Surrogate-model predictions

| Crystal | Theory | Remark | Work of separation [J/m²] |
|---|---|---|---|
| Fd-3m LaPt2(110) on Fm-3m CoSi2(110) | ML-estimated r2SCAN+rVV10 | - | 3.2 |
| I41md NbAs(101) on P-3m1 HfSe2(0001) | ML-estimated r2SCAN+rVV10 | this method failed a lab check: work of separation | 0.5 |
| Fm-3m ScS(100) on P63/mcm Hf5Si3(10-10) | ML-estimated r2SCAN+rVV10 | - | 2.2 |
| Cd(10-11) deposited on cubic SrZrO3(110) | ML-estimated r2SCAN+rVV10 | this method failed a lab check: work of separation | 0.7 |
| CuTe(001) deposited on TiAl3(101) | ML-estimated r2SCAN+rVV10 | - | 1.2 |
| Fe(110) deposited on ferroelectric orthorhombic HfO2(110) | ML-estimated r2SCAN+rVV10 | this method failed a lab check: work of separation | 2 |
| Pnma IrSi(101) on R-3m CaGa2As2(10-14) | ML-estimated r2SCAN+rVV10 | this method failed a lab check: work of separation | 1.5 |
| MoP(10-11) deposited on As2S3(010) | ML-estimated r2SCAN+rVV10 | this method failed a lab check: work of separation | 1.2 |
| P-3m1 PtTe2(0001) on Fm-3m Li2S(111) | ML-estimated r2SCAN+rVV10 | this method failed a lab check: work of separation | 0.4 |
| cubic ZnS(100) deposited on BaMg2As2(0001) | ML-estimated r2SCAN+rVV10 | - | 1.1 |
| YGa2(0001) deposited on CuAl(001) | ML-estimated r2SCAN+rVV10 | - | 2.9 |
| P4/mmm PdHg(101) on Pnma LaAsTe(001) | ML-estimated r2SCAN+rVV10 | this method failed a lab check: work of separation | 1.2 |
| ZnSe(110) deposited on HgF2(110) | ML-estimated r2SCAN+rVV10 | - | 1.4 |
| monoclinic MoO2(10-1) deposited on CaMgC2O6(10-11) | ML-estimated r2SCAN+rVV10 | this method failed a lab check: work of separation | 0.6 |
| MgB4(100) deposited on cubic GeTe(111) | ML-estimated r2SCAN+rVV10 | - | 1 |
| Im-3m V(100) on Pa-3 PdAs2(100) | ML-estimated r2SCAN+rVV10 | - | 4 |